Surrogate-model predictions

Task: estimate the ML-predicted HSE06 hybrid DFT result for interstitial K next to interstitial N in α-Al2O3 (space group R-3c).
Answer: binding energy ((K<sub>i</sub>–N<sub>i</sub>)<sup>4+</sup> formed from K<sub>i</sub><sup>+</sup> + N<sub>i</sub><sup>3+</sup>, isolated defects minus complex) -0.72 eV

Q: What does ML-predicted HSE06 hybrid DFT give for the C<sub>S</sub>–Te<sub>S</sub> complex in 2H-tungsten disulfide (space group P6<sub>3</sub>/mmc)?
A: The binding energy (neutral pair from neutral constituents, isolated defects minus complex) is 0.35 eV.